Surrogate-model predictions

Crystal  System  Functional  Remark  Result
4H-carborundum  complex of a boron-on-carbon substitution and a tin-on-carbon substitution  surrogate DFT-HSE06  shallow levels aren't counted  acceptor ionization energy (0/−) 1.56 eV
monoclinic hafnium(IV) oxide  complex of a lithium-on-hafnium substitution and the fluorine interstitial  surrogate DFT-HSE06  shallow levels aren't counted  (−/2−) defect level above the top of the valence band 1.43 eV